These calculated values have been blurred a little, so none is exact.

The approximate r²SCAN value of the migration barrier (within the (0 0 1) plane) for P_i diffusion in hexagonal La2O3 (P-3m1, no. 164, 5+ charge state) (remark: The lowest form's or the saddle's largest moves, in the smaller cell and then in HSE06, add up to over 0.8 Å, so HSE06's value is less sure) is about 2.41 eV.
With the approximate HSE06 with spin–orbit coupling functional, the hole barrier from the first layer into the second for the AlAs0.375P0.125Sb0.5/GaAs0.4375Sb0.5625 heterojunction, strained to InP (110) works out to -0.6 eV.
The entry for a P–Si defect pair (PC–SiC) in 4H-SiC records the approximate HSE binding energy (positive if they attract) (P_C(+1) + Si_C(0) → P_C–Si_C(+1)) as about -0.18 eV.
Checked the approximate r²SCAN+rVV10 unrelaxed work of separation for monolayer WSe2 on VSe2 and got about 0.55 J/m².
Result for Ti migration by the interstitial mechanism in ZrSiO4 (I41/amd, zircon-type, charge +2, unpaired electrons: 2), approximate r²SCAN level, migration barrier (along [0 0 1]): 0.8 eV.
The approximate r²SCAN data give the shift of the band offsets (GaAs less Ge) for lead occupying the germanium site at the interface of GaAs grown on (001)-oriented germanium (areal density 1.55 × 10¹⁴ cm⁻²) as about 0.08 eV.
